Estimated by a model fitted to DFT

Compound, Symmetry, Case, Theory, Remark, Result
wurtzite GaN, -, C occupying one N site immediately neighbouring Ag on the Ga sublattice, ML-predicted HSE06, shallow levels aren't counted, E(-2/-3) − E_VBM 3.06 eV
Si, -, "vacancy-mediated H_Si (V_Si partner) with charge 0, diamond-cubic", ML-HSE06, -, diffusion barrier 1.97 eV
BeO, P63mc, "P migration by the interstitial mechanism, wurtzite, charge +5", ML-r2SCAN, -, migration barrier 3.57 eV
4H-SiC, -, complex of chromium substituting for carbon and a cobalt interstitial, ML-estimated HSE06, -, binding energy of the complex formed via Cr_C(-1) + Co_i(0) → Cr_C–Co_i(-1) 1.18 eV
m-ZrO2, -, Na substituting for Zr next to a Zr atom at an interstitial site, ML-estimated HSE06, shallow levels aren't counted, E(-2/-3) − E_VBM 5.16 eV
polar orthorhombic HfO2, -, H_i interstitial next to a Mn interstitial, surrogate HSE06, -, binding energy associated with H_i(+1) + Mn_i(+2) → H_i–Mn_i(+3) -0.24 eV
wurtzite ZnO, P63mc, F on O's site next to P on Zn's site, ML-estimated HSE06, shallow levels aren't counted, "+4/+2 level, VBM-referenced 1.18 eV"
GeO2, P3121, "interstitial hydrogen diffusion, α-quartz, charge -1", ML-estimated r2SCAN, -, rate-limiting migration barrier 0.64 eV
"crystalline InGaZnO4, with Ga and Zn ordered in rows", -, interstitial Ti atom with charge +2, surrogate r2SCAN, -, activation energy for migration 1.1 eV
TaC, Fm-3m, "vacancy-mediated lithium diffusion, rock-salt, on C's site, paired with a vacancy of C", ML-estimated r2SCAN, -, long-range migration barrier 3.6 eV
cuprite Cu2O, -, first-neighbour pair formed by the Ti_Cu substitutional defect and the As_O substitutional defect, ML-estimated HSE06, -, energy released by the reaction As_O(-1) + Ti_Cu(+1) → As_O–Ti_Cu(0) 1.04 eV
germanium, -, vacant Ge site and the Te-on-Ge substitution on neighbouring sites, ML-estimated HSE06, -, E_B (neutral) 3.06 eV